Machine-learning estimates, not calculations

CdP2(110)/NdAlO3(10-14) interface / surrogate r2SCAN+rVV10 / W_sep 0.64 J m-2
CoGa(110)/cubic La(100) interface / surrogate r2SCAN+rVV10 / W_sep 2.79 J m-2
SiS2(010)/Cs2TeBr6(111) interface / surrogate r2SCAN+rVV10 / W_sep 0.16 J m-2
R-3m PdCoO2(01-12) on C2/c Bi2Se3O10(110) / surrogate r2SCAN+rVV10 (remark: this method failed a lab check: work of separation) / W_sep 0.69 J m-2